- crystalline MoPtC2/amorphous Al2O3: ML-r2SCAN (remark: a learned potential made the glass; this method failed a lab check) effective gate work function φ_m,eff 4.55 eV
- Ru(Al) alloy at 650 K: ML-r2SCAN Gibbs free energy of grain boundary segregation -0.36 eV
- Ir2ZrGe [Cmcm], Zr migration by the interstitial mechanism, path: the easiest: ML-r²SCAN on a learned potential's paths activation energy for migration 1.24 eV
- KNdTe2(0001) surface [P6_3/mmc]: ML-r2SCAN (remark: 4f levels left out) IP 2.25 eV